Estimated by a model fitted to DFT

ML-predicted r2SCAN+rVV10 gives YbSi2(11-20) on Ta3AlC2(0001) an ideal work of separation of 3.4 J m⁻². ML-predicted r2SCAN+rVV10 predicts that Gd2BiO2(001) on ZrAl3(001) has an ideal work of separation of 2.6 J m⁻². ML-predicted r2SCAN+rVV10 gives CuAl(11-2) on PdAs2(110) an ideal work of separation of 2.2 J m⁻². ML-predicted r2SCAN+rVV10 predicts that Pm-3m ScF3(100) on P4/nmm Bi2OS2(001) has an ideal work of separation of 0.5 J m⁻². ML-predicted r2SCAN+rVV10 gives Nb3Al2C(110) on Pt2Ge(10-11) an ideal work of separation of 4.1 J m⁻². ML-predicted r2SCAN+rVV10 gives CoB(001) on FeAs2(010) (remark: this method failed a lab check: work of separation) an ideal work of separation of 2.7 J m⁻². ML-predicted r2SCAN+rVV10 predicts that TiSi2(010) [Cmcm] on ZrGe(010) has an ideal work of separation of 3 J m⁻². ML-predicted r2SCAN+rVV10 gives I4/mcm Fe2B(001) on Pnma TiSi(210) an ideal work of separation of 4.2 J m⁻². ML-predicted r2SCAN+rVV10 gives Ga2AsP(100) [zincblende (110)] on Sb2Se3(100) an ideal work of separation of 0.4 J m⁻². ML-predicted r2SCAN+rVV10 predicts that Cu2O(111) on InVO4(010) has an ideal work of separation of 1.2 J m⁻². ML-predicted r2SCAN+rVV10 predicts that Mg2Ge(111) on ZrMo2O8(20-1) has an ideal work of separation of 1.2 J m⁻². ML-predicted r2SCAN+rVV10 predicts that I-42d CdGeAs2(100) on R-3 CaSnO3(01-12) has an ideal work of separation of 1.2 J m⁻². ML-predicted r2SCAN+rVV10 gives Pmmn Cu3Al(001) on P6222 NbGe2(0001) an ideal work of separation of 3.2 J m⁻². ML-predicted r2SCAN+rVV10 predicts that BaH2(001) on BPO4(100) has an ideal work of separation of 0.7 J m⁻². ML-predicted r2SCAN+rVV10 gives HgPo(110) on KErS2(10-14) (remark: this method failed a lab check: work of separation) an ideal work of separation of 0.6 J m⁻². ML-predicted r2SCAN+rVV10 gives P4mm BaTiO3(110) on Pnma Na2S5(110) an ideal work of separation of 0.5 J m⁻².